Estimated by a model fitted to DFT

Task: estimate the ML-estimated r2SCAN result for the interstitial Ba atom carrying total charge +2 in monoclinic HfO2.
Answer: migration barrier 2.21 eV

Q: What does ML-estimated r2SCAN give for As migration by the vacancy mechanism in ZnSe (F-43m) (zinc-blende, on Zn's site, paired with a vacancy of Zn, charge -1)?
A: The energy barrier for diffusion (excluding formation) is 1.85 eV.

Q: What does surrogate HSE06 give for the 1NN complex of one Fe atom in an interstitial position with an empty Be lattice site in wurtzite BeO (remark: shallow levels aren't counted)?
A: The transition level above valence band (-2/-4) is 9.48 eV.

Q: What does ML-HSE06 give for vanadium (V, which isn't a vacancy) on Si's site next to Zn on Si's site in diamond cubic Si (Fd-3m) (remark: shallow levels aren't counted)?
A: The acceptor ionization energy (0/-1) is 0.3 eV.

Q: What does surrogate HSE06 give for Mn_Ga with a neighbouring V_Ga in charge state -3 in GaP (F-43m) (zinc-blende)?
A: The rate-limiting migration barrier is 2.11 eV.

Q: What does ML-predicted HSE06 give for C on As's site next to Fe on B's site in cubic BAs (F-43m)?
A: The neutral complex dissociation energy is 2.54 eV.

Q: What does estimated HSE06 give for the nearest-neighbour configuration of Na at an interstitial site and Fe substituting for Si in α-quartz SiO2?
A: The charge-neutral pair binding energy is 6.43 eV.

Task: estimate the ML-HSE06 result for interstitial Sb atoms carrying total charge -1 in ZrSiO4 (I41/amd) (zircon-type).
Answer: migration barrier 0.54 eV

Task: estimate the estimated HSE06 result for C on the Si sublattice as a nearest neighbour of Y at a site normally held by Si in beta-Si3N4 (P63/m).
Answer: binding energy of the neutral pair 1.55 eV

Q: What does estimated r2SCAN give for As on the C site paired with a C vacancy [-1] in SiC (P63mc) (4H)?
A: The kinetic barrier to long-range diffusion is 3.8 eV.

Task: estimate the ML-estimated HSE06 result for the first-neighbour pair formed by a vacant N site and Na occupying one Al site in wurtzite AlN.
Answer: binding energy associated with Na_Al(0) + v_N(+1) → Na_Al–v_N(+1) 3.66 eV

Q: What does ML-HSE06 give for the 1NN complex of the Mo-on-Ga substitution with one Se atom in place of a host N atom in wurtzite GaN (remark: shallow levels aren't counted)?
A: The +2/+1 level, VBM-referenced is 1.83 eV.

Task: estimate the ML-HSE06 result for the Be_i-Ni_i pair in zircon-type HfSiO4 (remark: shallow levels aren't counted).
Answer: 0/-2 thermodynamic level (from VBM) 6.41 eV

Task: estimate the estimated HSE06 result for a single Li interstitial with the Zr_Cu substitutional defect as its nearest neighbour in Cu2O (Pn-3m).
Answer: binding energy evaluated at the conduction band's bottom 0.59 eV

Q: What does ML-predicted HSE06 give for a complex of Ga substituting for P and substitutional Sn on the In site at nearest-neighbour separation in zinc-blende InP?
A: The energy lowering upon pairing, Ga_P(+1) + Sn_In(+1) → Ga_P–Sn_In(+2) is 0.04 eV.

Task: estimate the ML-estimated HSE06 result for F on O's site next to W on Si's site in orthorhombic Si2N2O (remark: shallow levels aren't counted).
Answer: +1/0 level relative to the VBM 3.73 eV

Q: What does ML-estimated HSE06 give for the nearest-neighbour configuration of an extra Li atom between lattice sites and a vacant S site in bulk 2H-MoS2?
A: The binding energy with the Fermi level at mid-gap is 0.69 eV.

Task: estimate the estimated HSE06 result for the K_Ga-O_i pair in beta-Ga2O3 (C2/m).
Answer: binding energy (positive if they attract) (between neutral defects) 1.67 eV

Q: What does surrogate HSE06 give for the 1NN complex of Cl substituting for O with one Fe atom in an interstitial position in monoclinic ZrO2 (P21/c) (remark: shallow levels aren't counted)?
A: The +3/+2 ionization level above the VBM is 2.15 eV.

Task: estimate the estimated HSE06 result for Ag migration by the interstitial mechanism in LiTaO3 (R3c) (rhombohedral, charge 0).
Answer: long-range migration barrier 1.29 eV

Q: What does surrogate HSE06 give for a complex of a Cd_Al substitution and a Na_Al substitution in rhombohedral perovskite LaAlO3 (remark: shallow levels aren't counted)?
A: The E(+1/0) − E_VBM is 0.42 eV.

Task: estimate the estimated HSE06 result for a complex of Ca replacing a Ga atom and Ca replacing a Ga atom in CuAu-I ordered InGaAs2 (P-4m2) (an ordered alloy).
Answer: binding energy associated with Ca_Ga(-1) + Ca_Ga(-1) + 2 h⁺ → Ca_Ga–Ca_Ga(0) -0.09 eV

Task: estimate the ML-predicted HSE06 result for the Ca-on-In substitution with Te on the O sublattice as its nearest neighbour in bixbyite In2O3.
Answer: binding energy, neutral complex from neutral partners 1.36 eV

Task: estimate the estimated HSE06 result for the nearest-neighbour pair of F at an interstitial site and interstitial C in diamond (remark: shallow levels aren't counted).
Answer: transition level below conduction band (0/-1) 2.96 eV